Surrogate-model predictions

At the ML-estimated r2SCAN+rVV10 level, Fm-3m Pd(110) on Pm-3m NbRh3(100) shows a work of separation of 4.54 J m⁻².
According to ML-estimated r2SCAN+rVV10, a P63/mmc Ru(10-10)/I4/mcm Ta2B(211) stack has a work of separation of 5.98 J m⁻².
According to ML-estimated r2SCAN+rVV10, a Pm-3m LaAlO3(100)/Cmc21 Bi2SiO5(100) stack has a work of separation of 2.3 J m⁻².
At the ML-estimated r2SCAN+rVV10 level, a Fm-3m Ir(110)/R-3 CaSnO3(0001) stack (remark: this method failed a lab check: work of separation) shows a work of separation of 1.21 J m⁻².
According to ML-estimated r2SCAN+rVV10, a Pnma Ir2Si(001)/Fm-3m MgSe(100) stack (remark: this method failed a lab check: work of separation) has a work of separation of 1.17 J m⁻².
According to ML-estimated r2SCAN+rVV10, a Fm-3m Li3Sb(100)/C2/c LaNbO4(110) stack has a work of separation of 1.71 J m⁻².
At the ML-estimated r2SCAN+rVV10 level, a C2/m Pt3Si(110)/Cmcm SrSn(001) stack shows a work of separation of 2.14 J m⁻².
At the ML-estimated r2SCAN+rVV10 level, I4/mcm Hf2Si(211) on P6/mmm YCo5(10-10) shows a work of separation of 4.57 J m⁻².
At the ML-estimated r2SCAN+rVV10 level, a Pnma TiB(101)/P63/mmc Co(10-10) stack shows a work of separation of 4.24 J m⁻².
According to ML-estimated r2SCAN+rVV10, a P42/mnm MgF2(110)/P-3m1 Er2O2Se(0001) stack has a work of separation of 0.88 J m⁻².
According to ML-estimated r2SCAN+rVV10, Fd-3m NdMg2(100) on Fm-3m MgO(100) (remark: this method failed a lab check: work of separation) has a work of separation of 0.9 J m⁻².
According to ML-estimated r2SCAN+rVV10, a P63/mmc AuSn(10-10)/Pa-3 CuS2(100) stack has a work of separation of 0.82 J m⁻².
At the ML-estimated r2SCAN+rVV10 level, La(111) in contact with fluorite-type CeO2(111) (remark: this method failed a lab check: a work of adhesion's change between two substrates) shows a work of separation of 2.55 J m⁻².
According to ML-estimated r2SCAN+rVV10, a Pm-3m YMg(100)/I4/mmm Ba2SnO4(001) stack (remark: this method failed a lab check: work of separation) has a work of separation of 1.33 J m⁻².
According to ML-estimated r2SCAN+rVV10, a R-3c LaCuO3(11-20)/Ibam V6Si5(011) stack has a work of separation of 3.64 J m⁻².
According to ML-estimated r2SCAN+rVV10, a P-6m2 ZrTe(10-11)/P4/mmm TaRu(101) stack has a work of separation of 2.96 J m⁻².
According to ML-estimated r2SCAN+rVV10, Ce(111) in contact with WSi-ended W5Si3-type W5Si3(110) (remark: this method has passed no lab check, and failed one on pairs that react) has a work of separation of 3.5 J m⁻².
At the ML-estimated r2SCAN+rVV10 level, Ce(001) in contact with Mo-ended CuAl2-type Mo2B(001) (remark: this method has passed no lab check, and failed one on pairs that react) shows a work of separation of 3.7 J m⁻².
According to ML-estimated r2SCAN+rVV10, an Im-3m Mo(100)/R-3m NaScO2(0001) stack (remark: this method failed a lab check: work of separation) has a work of separation of 0.49 J m⁻².
According to ML-estimated r2SCAN+rVV10, a Fd-3m NdMg2(111)/P4/mmm FeNi(001) stack has a work of separation of 2.95 J m⁻².
According to ML-estimated r2SCAN+rVV10, an Imm2 Cu2SnTe3(010)/Immm RbO(011) stack (remark: this method failed a lab check: work of separation) has a work of separation of 0.28 J m⁻².
At the ML-estimated r2SCAN+rVV10 level, P-3m1 Ti2O(01-11) on Fd-3m YPt2(110) shows a work of separation of 3.22 J m⁻².
According to ML-estimated r2SCAN+rVV10, Fm-3m La(111) on P42/mnm TiO2(110) (remark: this method failed a lab check: work of separation) has a work of separation of 2.67 J m⁻².
According to ML-estimated r2SCAN+rVV10, a Fm-3m Rh2P(111)/Fm-3m ZrN(100) stack has a work of separation of 2.63 J m⁻².
At the ML-estimated r2SCAN+rVV10 level, a Fm-3m Pt(110)/Pm-3m LaMg(110) stack shows a work of separation of 4.79 J m⁻².
At the ML-estimated r2SCAN+rVV10 level, an I41/amd WB(001)/R-3 Mo3Te4(10-11) stack shows a work of separation of 1.33 J m⁻².
At the ML-estimated r2SCAN+rVV10 level, a Fm-3m PtIn2(111)/Fm-3m AgCl(100) stack (remark: this method failed a lab check: work of separation) shows a work of separation of 0.93 J m⁻².
According to ML-estimated r2SCAN+rVV10, P4/mmm TaRu(101) on Pmmn Cu3Ge(100) has a work of separation of 3.66 J m⁻².
According to ML-estimated r2SCAN+rVV10, a Cmcm NiB(010)/P21/m Nb2Se3(10-1) stack has a work of separation of 0.96 J m⁻².
According to ML-estimated r2SCAN+rVV10, a P-6m2 LiPd(0001)/P-3m1 Pd3P2S8(0001) stack (remark: this method failed a lab check: work of separation) has a work of separation of 0.95 J m⁻².
According to ML-estimated r2SCAN+rVV10, a P4/mmm CoPt(001)/Fddd SrN6(001) stack (remark: this method failed a lab check: work of separation) has a work of separation of 1.33 J m⁻².
At the ML-estimated r2SCAN+rVV10 level, a Fm-3m InTe(100)/I4/mmm SrGa4(103) stack shows a work of separation of 0.89 J m⁻².